Surrogate-model predictions

We ran ML-predicted r2SCAN+rVV10 on a CoSi2 (110)/MgF2 (110) stack (remark: this method failed a lab check: work of separation) and found that its work per unit area to separate the interface into two free surfaces is 0.56 J m⁻².
We ran ML-predicted r2SCAN+rVV10 on a TaAs (103)/BaAgP (11-20) stack (remark: this method failed a lab check: work of separation) and found that its work per unit area to separate the interface into two free surfaces is 1.25 J m⁻².
When a Ru2Si (001)/Sr2Sn (100) stack is calculated with ML-predicted r2SCAN+rVV10 (remark: this method failed a lab check: work of separation), the work per unit area to separate the interface into two free surfaces is 1.78 J m⁻².
When a Nb4AlC3 (0001)/Zr (10-11) stack is calculated with ML-predicted r2SCAN+rVV10, the work per unit area to separate the interface into two free surfaces is 4.04 J m⁻².
When a CaCN2 (11-20)/cubic C (111) stack is calculated with ML-predicted r2SCAN+rVV10, the work per unit area to separate the interface into two free surfaces is 1.16 J m⁻².
When a Co2B (101)/wurtzite CuI (10-10) stack is calculated with ML-predicted r2SCAN+rVV10 (remark: this method failed a lab check: work of separation), the work per unit area to separate the interface into two free surfaces is 1.61 J m⁻².
When an Al3Sc (111) coating on Al-terminated Ti2AlN (0001) is calculated with ML-predicted r2SCAN+rVV10 (remark: this method has passed no lab check, and failed one on pairs that react), the reversible work per unit area to separate the interface into two free surfaces is 2.4 J m⁻².
When a Cr (110)/TaRu (110) stack is calculated with ML-predicted r2SCAN+rVV10, the work per unit area to separate the interface into two free surfaces is 4.65 J m⁻².
We ran ML-predicted r2SCAN+rVV10 on a Ta (110) coating on α-cristobalite-type SiO2 (101) (remark: this method failed a lab check: a work of adhesion's change between two substrates) and found that its reversible work per unit area to separate the interface into two free surfaces is 0.88 J m⁻².
We ran ML-predicted r2SCAN+rVV10 on Y(0001) on Nb2O5(110) (B-type pentoxide structure) (remark: this method failed a lab check: a work of adhesion's change between two substrates) and found that its reversible work per unit area to separate the interface into two free surfaces is 3.59 J m⁻².
We ran ML-predicted r2SCAN+rVV10 on an YPd3 (111)/CrGeTe3 (0001) stack (remark: this method failed a lab check: work of separation) and found that its work per unit area to separate the interface into two free surfaces is 1.27 J m⁻².
When a Co2MnGa (110)/CoGa (110) stack is calculated with ML-predicted r2SCAN+rVV10, the work per unit area to separate the interface into two free surfaces is 4.39 J m⁻².
We ran ML-predicted r2SCAN+rVV10 on a Co (0001) coating on BiOCl (001) (remark: this method failed a lab check: a work of adhesion's change between two substrates) and found that its reversible work per unit area to separate the interface into two free surfaces is 0.47 J m⁻².
When Cmcm Pd3S(111) on P-6m2 NbN(10-10) is calculated with ML-predicted r2SCAN+rVV10, the work per unit area to separate the interface into two free surfaces is 1.88 J m⁻².
We ran ML-predicted r2SCAN+rVV10 on a NbIr3 (100)/cubic ZnS (100) stack (remark: this method failed a lab check: work of separation) and found that its work per unit area to separate the interface into two free surfaces is 2.88 J m⁻².
When a rhombohedral Ga2O3 (10-11)/SiO2 (001) [I-42d] stack is calculated with ML-predicted r2SCAN+rVV10, the work per unit area to separate the interface into two free surfaces is 1.89 J m⁻².
When a TaP (103)/Y4C5 (010) stack is calculated with ML-predicted r2SCAN+rVV10, the work per unit area to separate the interface into two free surfaces is 2.37 J m⁻².
We ran ML-predicted r2SCAN+rVV10 on a Ti3B4 (001)/Be (10-11) stack and found that its work per unit area to separate the interface into two free surfaces is 3.18 J m⁻².
We ran ML-predicted r2SCAN+rVV10 on P-62m CaAgAs(10-10) on Fm-3m SrCl2(111) and found that its work per unit area to separate the interface into two free surfaces is 0.57 J m⁻².
We ran ML-predicted r2SCAN+rVV10 on a PtSb (10-11)/HfB2 (10-11) stack and found that its work per unit area to separate the interface into two free surfaces is 2.91 J m⁻².
We ran ML-predicted r2SCAN+rVV10 on a ZnWO4 (110)/GaAs (110) stack and found that its work per unit area to separate the interface into two free surfaces is 0.68 J m⁻².
When P-3m1 CaMg2Bi2(10-11) on P-3m1 CaMg2Sb2(10-11) is calculated with ML-predicted r2SCAN+rVV10, the work per unit area to separate the interface into two free surfaces is 1.05 J m⁻².
When Pnma NiGe(101) on P-3m1 SrMg2Sb2(0001) is calculated with ML-predicted r2SCAN+rVV10 (remark: this method failed a lab check: work of separation), the work per unit area to separate the interface into two free surfaces is 1.52 J m⁻².
We ran ML-predicted r2SCAN+rVV10 on a LaMg (111)/CaMg2As2 (0001) stack (remark: this method failed a lab check: work of separation) and found that its work per unit area to separate the interface into two free surfaces is 1.25 J m⁻².